These calculated values have been blurred a little, so none is exact.

We consider O-site S in low quartz (silica) (remark: at or just beyond a band edge in HSE06), for which the approximate r2SCAN acceptor level (0/1-) above Ev is 7.69 eV.
Approximate r2SCAN puts the lowest calculated energy vs. the NN pair (charge -2, separation 3.88 Å) for the Sc-N pair (Sc(Zr)–N(O)) in monoclinic zirconia (P21/c, no. 14) at about -0.1 eV.
In approximate r2SCAN, the energy barrier for three-dimensional migration associated with interstitial Mo diffusion in titanium dioxide (I41/amd, no. 141, anatase, net charge +6) is about 2.8 eV.
Approximate HSE06 predicts the binding energy of the complex (energy cost of separating the pair) for (N(O)–H(i)) (q = -2) from N(O) (q = -1) + H(i) (q = -1) for the H-N pair (H(i)–N(O)) in hexagonal lanthanum oxide to be 0.58 eV.
The approximate HSE06 functional places the binding energy of the complex (energy cost of separating the pair) for neutral pair from neutral constituents for the Nb-Mg pair (Nb(Ti)–Mg(Ti)) in antiferrodistortive strontium titanate (remark: sensitive to the host's soft mode; the perfect host can distort, which the reference lacks; the host may rearrange around Mg_Ti(0)) at about 2.6 eV.
Going by approximate HSE06, the double acceptor level (1-/2-) below Ec for the vacancy-O pair (V(Si)–O(C)) in 4H-silicon carbide should be about 1.12 eV.
The approximate HSE06 prediction for the binding energy of the complex (energy cost of separating the pair) for (V(O)–V(O)) (q = +4) from V(O) (q = +2) + V(O) (q = +2) of the vacancy-vacancy pair (V(O)–V(O)) in cubic scandium oxide is -0.7 eV.
Within approximate HSE06 (Ansatz, on a learned potential's structure, coarse mesh), the per-defect segregation energy for a Σ13(510) Mo grain boundary with C substituted at the tight site comes to about -1.71 eV.
At the approximate r2SCAN level, the lowest calculated energy vs. the NN pair (charge -2, separation 4.22 Å) for N on O's site next to N on O's site in InGaZnO4 (P2/m, an ordered alloy) is -0.03 eV.
System: substitutional S on the Si site at the GaP/Si(001) interface (impurity sheet density 1.69×10¹⁴ cm⁻²); functional: approximate r2SCAN; segregation energy relative to bulk silicon: -0.19 eV.
We consider the Sn-F pair (Sn(Zn)–F(O)) in B4 zinc oxide, for which the approximate HSE06 metastable double donor level (2+/1+) below Ec is about 1.13 eV.
Based on approximate r2SCAN+rVV10 with HSE06 band edges, the valence-band offset (WS2 minus WSSe) for WSSe on WS2 (remark: this method failed a lab check: barrier for holes) is estimated at -0.36 eV.
The binding energy of the complex (energy cost of separating the pair) for neutral pair from neutral constituents for F on O's site next to Ge on Al's site in alpha-Al2O3 (R-3c), according to approximate HSE06, is about 3.73 eV.
Approximate r2SCAN puts the lowest calculated energy vs. the NN pair (charge +2, separation 4.34 Å) for the F-Cl pair (F(O)–Cl(O)) in alpha-alumina (R-3c, no. 167) at about 0.3 eV.
Next is interstitial Br diffusion in hafnium oxide (Pca21, no. 29, polar orthorhombic, singly negative) (remark: In r2SCAN a form with the displaced host atom further from the guest, or the host further rearranged, lies up to 0.3 eV below the lowest compact form), where approximate r2SCAN puts the migration energy (Em) parallel to [0 0 1] at 0.82 eV.
Density functional theory with approximate HSE06 puts the binding energy of the complex (energy cost of separating the pair) for neutral pair from neutral constituents for Ga on Zr's site next to Ta on Zr's site in monoclinic ZrO2 (P21/c) at about 4.45 eV.
Approximate HSE06 | the S-Mg pair (S(O)–Mg(Si)) in α-quartz silica (remark: Mg_Si–S_O(+3) has rearranged away from the named sites; Mg_Si–S_O(+3) may not be converged; the host may rearrange around Mg_Si–S_O(+3); the host may rearrange around Mg_Si(+1); a lower state of Mg_Si(+1) may be missing; S_O(+2) may not be converged; the host may rearrange around S_O(+2)) | binding energy of the complex (energy cost of separating the pair) for (Mg(Si)–S(O)) (q = +3) from Mg(Si) (q = +1) + S(O) (q = +2) | 6.7 eV
What does approximate r2SCAN+rVV10 give for the Wad (unrelaxed) of monolayer InSe on Ni(111)? 0.7 J/m^2.
